Within ML-DFT (r2SCAN), cubic Ga3 Sb1 (100) (space group No. 225) is found to have a surface energy per unit area of 0.3 J/m^2. cubic Pt1 Zn3 (211) (space group No. 221) was studied in ML-DFT (r2SCAN), where its surface energy per unit area equals 1.2 J/m^2. tetragonal Ba2 O4 Ta1 (001) (space group No. 139) was studied in ML-DFT (r2SCAN), where its surface energy per unit area equals 0.4 J/m^2. Within ML-r²SCAN+rVV10, tetragonal Sc1 Te2 (100) (space group No. 129) is found to have a surface energy per unit area of 0.4 J/m^2. Within ML-DFT (r2SCAN), tetragonal Ca4 La1 Te5 (110) (space group No. 139) is found to have a surface energy per unit area of 0.4 J/m^2. hexagonal Ag1 Au5 (303̄1) (space group No. 189) was studied in ML-DFT (r2SCAN), where its surface energy per unit area equals 1.0 J/m^2. The (110) surface of CrGa2As2 (space group P4/mmm) was studied in ML-DFT (r2SCAN), where its surface energy per unit area equals 0.5 J/m^2. Within ML-DFT (r2SCAN), the (10-10) surface of BaCr3 (space group P63/mmc) is found to have a surface energy per unit area of 0.6 J/m^2. Within ML-DFT (r2SCAN), the (10-2) surface of C8H20AlNO (space group P-1) is found to have a surface energy per unit area of 0.1 J/m^2. rhombohedral Bi2 Br1 Ho1 O4 (0001) (space group No. 160) was studied in ML-DFT (r2SCAN), where its surface energy per unit area equals 0.3 J/m^2. Within ML-r²SCAN+rVV10, tetragonal Bi2 Ga1 In1 (102) (space group No. 122) is found to have a surface energy per unit area of 0.5 J/m^2. orthorhombic Mg6 Pd5 Zn1 (011) (space group No. 71) was studied in ML-DFT (r2SCAN), where its surface energy per unit area equals 1.2 J/m^2.